Rough figures, taken from calculations and perturbed at random

Compound  Space group  Case  Theory  Ε(0/-1) above the valence band maximum [eV]
monoclinic HfO2  P21/c  Lu replacing a Hf atom next to a Si atom occupying a Hf site  approximate HSE06  1.27